formula & space group & theory & predicted energy gap [eV] \\
\hline
Sc$_2$MnZn$_{16}$ & #160 & ML-r2SCAN & 0.00 \\
C$_9$H$_{10}$O$_4$ & #2 & ML-r2SCAN+rVV10 & 3.18 \\
Sr2Pt4Al3 & Cmce & ML-r2SCAN & 0.00 \\
InCo$_{25}$Se$_4$ & #166 & ML-r2SCAN & 0.00 \\